Estimated by a model fitted to DFT

Si2N2O [#36], Li on the Si site adjacent to N on the O site
functional: ML-estimated HSE
binding energy of the complex (energy cost of separating the pair) for Li(Si)^2- + N(O)^- ⇌ (Li(Si)–N(O))^3-: -0.74 eV

MgO, La on the Mg site adjacent to P on the Mg site
functional: estimated HSE
remark: shallow levels aren't counted
(2-/3-) charge transition level above the VBM: 6.4 eV